| Crystal | Space group | System | Functional | Remark | Transition level above valence band (+1/0) [eV] |
|---|---|---|---|---|---|
| PbY2ZrO6 | R3 | F on O's site | ML-DD-RSH-CAM | further charges may be stable | 4.35 |
| monoclinic Zr3O3N2 | Cm, No. 8 | F_O defect | ML-HSE06 | further charges may be stable | 3.78 |
| orthorhombic Rb2Pt3Se4 | Fddd, No. 70 | V_Pt defect | ML-r²SCAN+rVV10 with HSE06 band edges | further charges may be stable | 0.25 |
| CsK2Ho(PO4)2 | P-3m1 | Zr on Ho's site | ML-HSE06 | further charges may be stable; 4f levels left out | 5.08 |
| triclinic Sr3TeO6 (tristrontium tellurate) | P-1, No. 2 | Br_O defect | ML-r²SCAN with HSE06 band edges | further charges may be stable | 3.49 |
| trigonal SrCa2P2 | P-3m1, No. 164 | Ni_P defect | ML-r²SCAN+rVV10 with HSE06 band edges | further charges may be stable | 0.62 |
| orthorhombic HfF4 (hafnium fluoride) | Fdd2, No. 43 | V_F defect | ML-DD-RSH-CAM | further charges may be stable | 8.97 |
| monoclinic ZrO2 (zirconium oxide) | P2_1/c, No. 14 | F_O defect | ML-r²SCAN with HSE06 band edges | further charges may be stable | 4.94 |
| CuZn2InSe4 | I-42m | Th on Zn's site | ML-r²SCAN with HSE06 band edges | further charges may be stable | 1.35 |
| cubic CaS (calcium monosulfide) | Fm-3m, No. 225 | Li_i defect | ML-r²SCAN with HSE06 band edges | further charges may be stable | 3.37 |
| triclinic C18H34N4O10U | P-1, No. 2 | V_U defect | ML-r²SCAN with HSE06 band edges | further charges may be stable | 1.26 |
| hexagonal BP (boron monophosphide) | P6_3mc, No. 186 | Si_B defect | ML-r²SCAN with HSE06 band edges | further charges may be stable | 1.65 |
| rhombohedral CdGa4As4Se | R3m, No. 160 | Ga_Cd defect | ML-HSE06 | further charges may be stable | 1.13 |
| tetragonal TbCuOS | P4/nmm, No. 129 | I_S defect | ML-HSE06 | further charges may be stable; 4f levels left out | 2.37 |
| rhombohedral LaZn3As3 | R-3, No. 148 | As_Zn defect | ML-HSE06 | further charges may be stable | 0.53 |
| rhombohedral MnZnO2 | R-3m, No. 166 | V_O defect | ML-r²SCAN with HSE06 band edges | further charges may be stable | 1.46 |
| αII-oxovanadium(V) phosphate | - | H_i defect | ML-HSE06 | further charges may be stable | 1.83 |
| orthorhombic InGaAlSb3 | Imm2, No. 44 | Ce_Al defect | ML-r²SCAN+rVV10 with HSE06 band edges | further charges may be stable | 0.05 |
| orthorhombic La2TiN3H | Immm, No. 71 | Ti_i defect | ML-HSE06 | further charges may be stable | 1.13 |
| tetragonal Cu2CdGeS4 (copper cadmium germanium sulfide) | I-42m, No. 121 | Al_Ge defect | ML-HSE06 | further charges may be stable | 0.01 |
| PbMn2O6 | C2/m | Nb on Mn's site | ML-HSE06 | further charges may be stable | 1.85 |
| orthorhombic HInSe2 | Pna2_1, No. 33 | In_H defect | ML-HSE06 | further charges may be stable | 0.81 |
| rhombohedral RbSi2S3 | R-3m, No. 166 | F_S defect | ML-r²SCAN with HSE06 band edges | further charges may be stable | 1.72 |
| WMoS4 | P-6m2 | interstitial Mo | ML-HSE06 | further charges may be stable | 1.09 |
| Rb2Se2O7 | P1 | interstitial Rb | ML-r²SCAN with HSE06 band edges | further charges may be stable | 3.87 |
| monoclinic ZrS3 (zirconium trisulphide) | P2_1/m, No. 11 | N_S defect | ML-r²SCAN+rVV10 with HSE06 band edges | further charges may be stable | 0.46 |
| triclinic SrSi7P10 | P1, No. 1 | N_P defect | ML-r²SCAN with HSE06 band edges | further charges may be stable | 0.13 |
| HfO2 | Pca21 | W on Hf's site | ML-PBE0 | further charges may be stable | 3.76 |
| orthorhombic Ca2HfO4 | Pbam, No. 55 | vanadium-on-Hf substitution | ML-r²SCAN with HSE06 band edges | further charges may be stable | 2.17 |
| orthorhombic CsZnScSe2S | Cmcm, No. 63 | S_Se defect | ML-r²SCAN with HSE06 band edges | further charges may be stable | 0.01 |
| orthorhombic Sc2Mo3O12 (scandium(III) molybdate) | Pbcn, No. 60 | Cl_O defect | ML-r²SCAN with HSE06 band edges | further charges may be stable | 3.92 |
| FrMgSb | Pnma | Fr vacancy | ML-r²SCAN with HSE06 band edges | further charges may be stable | 0.01 |